| crystal | symmetry | method | predicted E_gap [eV] |
|---|---|---|---|
| Gd₂AlV₂BiSb | R-3 | ML-r²SCAN+rVV10 | 0.00 |